Surrogate-model predictions

{"formula": "silicon", "case": "lithium at an interstitial site next to vanadium at an interstitial site", "xc": "ML-predicted HSE06 hybrid DFT", "remark": "shallow levels aren't counted", "transition level ε(+1/0) measured from the VBM [eV]": 0.89}
{"formula": "bixbyite Sc2O3", "case": "Y substituting for Sc with substitutional B on the Sc site as its nearest neighbour", "xc": "ML-predicted HSE06", "neutral binding energy [eV]": 0.4}
{"formula": "diamond-cubic Ge", "sg": "Fd-3m", "case": "Be interstitial beside Si replacing a Ge atom", "xc": "ML-predicted HSE06", "binding energy (positive if they attract) (between neutral defects) [eV]": 0.26}
{"formula": "polar orthorhombic HfO2", "case": "Pd interstitial carrying total charge 0", "xc": "ML-estimated r2SCAN", "migration barrier [eV]": 1.22}
{"formula": "MgO", "sg": "Fm-3m", "case": "In on Mg's site next to interstitial vanadium (V, which isn't a vacancy)", "xc": "ML-HSE06", "complex binding energy (In_Mg⁺¹ + vanadium_i⁺¹ ⇌ (In_Mg–vanadium_i)⁺², isolated defects minus complex) [eV]": -0.29}
{"formula": "monoclinic ZrO2", "sg": "P21/c", "case": "Ba_Zr-In_Zr complex", "xc": "ML-HSE06", "complex binding energy for total charge 0 [eV]": 0.96}
{"formula": "wurtzite ZnO", "case": "nearest-neighbor pair of nickel on the zinc site and arsenic replacing an oxygen atom", "xc": "ML-predicted HSE06", "neutral-state association energy [eV]": 0.76}
{"formula": "zinc-blende AlAs", "case": "substitutional rhenium on the aluminum sublattice beside sodium substituting for aluminum", "xc": "ML-predicted HSE06", "remark": "shallow levels aren't counted", "+1/0 thermodynamic level below the CBM [eV]": 1.88}
{"formula": "beta-CSi", "case": "vanadium in an interstitial position neighboring Ge at the Si position", "xc": "ML-estimated HSE06 hybrid DFT", "remark": "shallow levels aren't counted", "trap level Et − Ev (2+/1+) [eV]": 1.29}
{"formula": "wurtzite GaN", "sg": "P63mc", "case": "Fe_Ga-Cl_i complex", "xc": "estimated HSE06", "binding energy (positive if they attract) (Fe_Ga(0) + Cl_i(0) → Fe_Ga–Cl_i(0)) [eV]": 1.02}
{"formula": "bixbyite In2O3", "sg": "Ia-3", "case": "nearest-neighbor pair of N replacing an O atom and Li substituting for In", "xc": "surrogate HSE06", "remark": "shallow levels aren't counted", "ε(+3/+1) above the valence band maximum [eV]": 1.47}
{"formula": "diamond", "case": "Cl on C's site next to Ge on C's site", "xc": "surrogate HSE06", "binding energy (positive if they attract) (Fermi level at the conduction band's bottom) [eV]": 1.34}
{"formula": "wurtzite AlN", "case": "La_Al substitution next to substitutional Mg on the Al sublattice", "xc": "ML-estimated HSE06", "energy released by the reaction La_Al(0) + Mg_Al(-1) → La_Al–Mg_Al(-1) [eV]": 0}
{"formula": "ZB GaAs", "case": "complex of selenium substituting for arsenic and the gallium vacancy", "xc": "ML-predicted HSE06", "binding energy (attraction positive) for Se_As(+1) + v_Ga(-2) → Se_As–v_Ga(-1) [eV]": 1.17}
{"formula": "corundum (Al2O3)", "case": "first-neighbour pair formed by interstitial Al and a single Y atom replacing Al", "xc": "ML-estimated HSE06", "fixed-charge binding energy for Y_Al(0) + Al_i(+3) → Y_Al–Al_i(+3) [eV]": 0.43}
{"formula": "α-quartz SiO2", "case": "nearest-neighbor pair of a F interstitial and Sr in place of one Si atom", "xc": "ML-estimated HSE06", "charge-conserving binding energy for Sr_Si(+1) + F_i(+1) → Sr_Si–F_i(+2) [eV]": 2.11}